1. TaTi₃N₄ in Pm3̄m: ML-r²SCAN Drude plasma frequency calculated with r2SCAN 8.7 eV
2. Be₆CuMn in R3̄m: ML-r²SCAN Drude plasma frequency 4.1 eV
3. Ni₁₆GaAl₃Zr₄ in F4̄3m: ML-r²SCAN Drude plasma frequency 2.2 eV
4. ZnOs₂Ta in Fm3̄m: ML-r²SCAN Drude plasma frequency 5.2 eV
5. HfFe₁₁Y in C2/m: ML-r²SCAN Drude plasma frequency 3.4 eV
6. Hf2MoNi in Fm-3m: ML-r²SCAN Drude plasma frequency 3.6 eV
7. In3LuIr2O9 in P-3m1: ML-r²SCAN Drude plasma frequency 1.2 eV
8. YAg2Ge2 in I4/mmm: ML-r²SCAN Drude plasma frequency 4.4 eV
9. SnMg₂Ba in I4/mmm: ML-r2SCAN, from the Fermi surface directionally averaged Drude plasma energy 2.8 eV
10. GeTiSe₂ in P2/c: ML-r²SCAN Drude plasma frequency 3.0 eV
11. AuIr₂Si₄ in R3̄m: ML-r²SCAN Drude plasma frequency 6.0 eV
12. Rh₄NiV₄ in I4/mmm: ML-r²SCAN Drude plasma frequency 3.2 eV